Surrogate-model predictions

Pnma TiSi(110) on P4132 Ta3Al2C(100) by ML-r²SCAN+rVV10 -> interfacial work of separation 3.54 J/m²
B1 TbTe(100) grown on rhombohedral Ti$_{2}$O$_{3}$(0001) by ML-r²SCAN+rVV10 -> interfacial work of separation 1.45 J/m²